Output of a DFT surrogate for known or invented materials (not simulated directly).

Formula & Theory & Remark & Electron barrier height [eV] \\
\hline
Fm-3m Cu(100) on P63/mmc Zr2N2S(0001) & ML-r2SCAN+rVV10 with HSE06 band edges & this method failed a lab check & -0.06 \\
TiIr$_{3}$(100) on a RbSmO$_{2}$(10-14) substrate, fit 2 & ML-r2SCAN+rVV10 with HSE06 band edges & this method failed a lab check; 4f levels left out & 1.47 \\
Fm-3m NiSi2(111) on R-3m KErS2(0001) & ML-r2SCAN+rVV10 with HSE06 band edges & this method failed a lab check; 4f levels left out & 2.97 \\
LiZn(100) on a BP(100) substrate & ML-r2SCAN+rVV10 with HSE06 band edges & this method failed a lab check & 1.13 \\
PtAl(100) on a MnPS$_{3}$(001) substrate & ML-r2SCAN+rVV10 with HSE06 band edges & this method failed a lab check & 0.64 \\
Co$_{2}$MnSi(111) on a trigonal GeO$_{2}$(10-10) substrate & ML-r2SCAN+rVV10 with HSE06 band edges & this method failed a lab check & 1.32 \\
W$_{2}$B(101) on a BP(111)B substrate & ML-r2SCAN+rVV10 with HSE06 band edges & this method failed a lab check & 1.11 \\
Cmcm YGe3(001) on Pnma PrScO3(101), fit 3 & ML-r2SCAN+rVV10 with HSE06 band edges & this method failed a lab check; 4f levels left out & 2.27 \\